Rough figures, taken from calculations and perturbed at random.

Modelling Zr in Cu at 500 K with approximate DFT-r2SCAN, one finds that the Gibbs energy of GB segregation is -1.17 eV.
Note on P-4m2 InGaP2(001) [zincblende (100)] on Fm-3m SrO(100): valence band discontinuity ΔEv (positive if higher in InGaP2) with approximate r²SCAN+rVV10 with HSE06 band edges is about 2.15 eV.
The table lists the approximate r²SCAN (VASP, relaxed) segregation energy relative to the bulk for the phosphorus dopant replacing silicon at site 4 of atomic plane 2 (coordinated by 4 Si) at the interface between silicon and amorphous Pt0.50Si0.50, sample 2 as -0.7 eV.
Our approximate DFT-r2SCAN estimate of the interfacial segregation energy relative to bulk In0.5Al0.5As for Ga in place of Al or In at the interface of In0.5Al0.5As on InP(001) (0.72×10¹⁴ per cm²) is -0.13 eV.
Going by approximate r²SCAN+rVV10 with HSE06 band edges, the conduction band discontinuity ΔEc (positive if higher in PdS2) for 1L-PdS2/1L-GaSe should be -0.75 eV.
The value we adopt for the approximate r²SCAN+rVV10 ideal work of separation (W_sep) of the ThGe (100)/VN (100) interface is 2.03 J/m2.
If approximate LDA (VASP, on a learned potential's structure, mesh ang: 32) is used for a (11-24) GB in Ru with O inserted in interstice 2, the resulting grain boundary segregation energy per defect is about -1.7 eV.
Question: For GaAs0.875Sb0.125/InAs on InP(001), what is the conduction band discontinuity ΔEc (positive if higher in InAs) in approximate HSE06+SOC? Answer: -0.12 eV.
With exchange and correlation described by approximate DFT-HSE06, the 3D migration barrier for Ga interstitial migration in rhombohedral Al2O3 (R-3c, corundum, singly positive) is 1.54 eV.
